Machine-learning estimates, not calculations

Q: What does ML-estimated DFT-HSE06 give for N on C's site next to S on C's site in 3C-SiC in F-43m?
A: The binding energy (positive if they attract) (N_C(+1) + S_C(+2) → N_C–S_C(+3)) is -0.94 eV.

Q: What does ML-predicted DFT-HSE06 give for Ba on Hf's site next to interstitial O in monoclinic HfO2 in P21/c?
A: The binding energy (positive if they attract) (Ba_Hf(0) + O_i(0) → Ba_Hf–O_i(0)) is 1.6 eV.

Q: What does ML-DFT-HSE06 give for the P_Zr-Sb_Hf associate in HfZrO4 in #7 (alloy with ordered site occupancy)?
A: The binding energy (positive if they attract) (P_Zr(+1) + Sb_Hf(-1) → P_Zr–Sb_Hf(0)) is 0.69 eV.

Q: What does ML-estimated DFT-HSE06 give for the Sr_Al-N_i associate in AlN?
A: The binding energy (positive if they attract) (Sr_Al(-1) + N_i(0) → Sr_Al–N_i(-1)) is 0.59 eV.

Task: estimate the ML-predicted DFT-HSE06 result for the Nb_Y-Fe_i associate in bixbyite Y2O3.
Answer: binding energy (positive if they attract) (Nb_Y(+2) + Fe_i(+1) → Nb_Y–Fe_i(+3)) -0.27 eV

Task: estimate the ML-DFT-HSE06 result for B_i diffusion in MgO (charge state +1).
Answer: migration barrier 2.26 eV

Task: estimate the surrogate DFT-HSE06 result for the B_Al-P_Al associate in corundum (Al2O3) (remark: shallow levels aren't counted).
Answer: transition level below conduction band (+2/0) 3.4 eV

Task: estimate the estimated DFT-HSE06 result for the C_N-Sn_B associate in hexagonal BN.
Answer: binding energy (positive if they attract) (C_N(-1) + Sn_B(-1) → C_N–Sn_B(-2)) -0.37 eV

Q: What does ML-DFT-r2SCAN give for Pd migration by the interstitial mechanism in LaAlO3 in R-3c (rhombohedral, charge +2)?
A: The migration barrier is 2.24 eV.

Q: What does ML-predicted DFT-HSE06 give for F on O's site next to Nb on In's site in bixbyite In2O3 in Ia-3?
A: The binding energy (positive if they attract) (between neutral defects) is -0.78 eV.

Task: estimate the estimated DFT-HSE06 result for the Cu_Zn-Sb_Zn associate in ZnO.
Answer: binding energy (positive if they attract) (between neutral defects) 0.64 eV

Task: estimate the surrogate DFT-HSE06 result for the Re_Zn-Te_Se associate in ZnSe.
Answer: binding energy (positive if they attract) (Re_Zn(0) + Te_Se(0) → Re_Zn–Te_Se(0)) 0.35 eV